Properties predicted by machine learning for materials that may not exist (not first-principles results):

ML-r²SCAN+rVV10 run on PuCoCsSe3 (P2_1/c) finished: modulus of rigidity (G) = 16.0 GPa
ML-r²SCAN run on Y4Mg3Bi (R-3m) finished: modulus of rigidity (G) = 26.6 GPa
ML-r²SCAN run on PdZrHfMg (P4mm) finished: modulus of rigidity (G) = 45.9 GPa
ML-r²SCAN run on Rh2Ni4VLa (Pmmn) finished: modulus of rigidity (G) = 59 GPa
ML-r²SCAN run on ZrPdCe (F-43m) finished: modulus of rigidity (G) = 23.4 GPa
ML-r²SCAN run on Sc4TiAl3 (P4/mmm) finished: modulus of rigidity (G) = 48.1 GPa
ML-r²SCAN run on Zn2PdSc (Cmcm) finished: modulus of rigidity (G) = 32.6 GPa
ML-r²SCAN+rVV10 run on olivine-type CdLiAsO4 finished: modulus of rigidity (G) = 37.2 GPa
ML-r²SCAN run on Au3Ca2 (I4/mmm) finished: modulus of rigidity (G) = 22.4 GPa
ML-r²SCAN run on MoTi4 (I4/m) finished: modulus of rigidity (G) = 41.4 GPa
ML-r²SCAN run on Ag2BAsAuS5 (I-4) finished: modulus of rigidity (G) = 16.6 GPa
ML-r²SCAN run on Al2GaTi (Cmcm) finished: modulus of rigidity (G) = 78 GPa
ML-r²SCAN+U run on V8SnIn7O28 (C2) finished: modulus of rigidity (G) = 46.2 GPa
ML-r²SCAN+rVV10 run on Hf(CO3)2 (P-3) finished: modulus of rigidity (G) = 25.0 GPa
ML-r²SCAN+rVV10 run on LuPb5KO12 (C2/m) finished: modulus of rigidity (G) = 27.8 GPa
ML-r²SCAN run on Au3P4 (P31m) finished: modulus of rigidity (G) = 29.7 GPa